Surrogate-model predictions (not simulated directly):

Q: What does ML-r2SCAN give for Sr2AgAsS in No. 11?
A: The 33 component of the elastic stiffness tensor in Voigt notation is 76 GPa.

Q: What does ML-r2SCAN+rVV10 give for KLaS2 (potassium lanthanum sulfide) in No. 166?
A: The 33 component of the elastic stiffness tensor in Voigt notation is 60 GPa.